# Approximate values from a learned model for known or invented materials

Calculations on AgMg(110) on TaN(001) (rock salt structure) with ML-r²SCAN+rVV10 (remark: this method failed a lab check) yield an ideal work of separation of 1.75 J/m².
Calculations on the CuAu (101)/BaO-terminated BaZrO3 (001) (cubic perovskite type) interface with ML-r²SCAN+rVV10 (remark: this method failed a lab check) yield an ideal work of separation of 0.80 J/m².
Calculations on the TiAl (101)/BaF2 (110) (fluorite type) interface with ML-r²SCAN+rVV10 (remark: this method failed a lab check) yield an ideal work of separation of 0.63 J/m².
Calculations on the Mg (0001)/BaO-terminated BaSnO3 (001) (cubic perovskite type) interface with ML-r²SCAN+rVV10 (remark: this method failed a lab check) yield an ideal work of separation of 0.71 J/m².